formula  space group  method  remark  result
KRbCoBr4  P2_1/m  ML-r²SCAN+U+rVV10  -  distance to the next conduction band of its spin 0.00 eV
a-BCN (atomic ratio B:C:N = 7:84:9, mass density 3.057 g cm⁻³)  -  ML-r²SCAN+rVV10  a learned potential made the glass; the potential biases the coordination  mean coordination 3.6
Na3Zr2VSe6  C2/m  ML-r2SCAN meta-GGA  -  density 4.83 g/cm³
Cs2TiMo3O12  P1  ML-r2SCAN meta-GGA  -  zero point energy 66.0 meV/atom